Crystal; Method; Remark; Work of separation [J m-2]
Pnnm OsAs2(010) on Aea2 Si2CN4(100); ML-r²SCAN+rVV10; this method failed a lab check; 1.0
film of Ir₃Si (101) [I4/mcm] on gallium (001) [Cmce]; ML-r²SCAN+rVV10; this method failed a lab check; 3.6